A fitted model's guesses for possibly hypothetical materials:

| compound | method | remark | ΔVth [V] |
|---|---|---|---|
| a-SiO2/a-HfO2 interface with W–Zr oxide interlayer (cation ratio 50:50) | ML-r²SCAN | a learned potential made the glass; this method failed a lab check; the HfO2 is largely crystalline | -0.150 |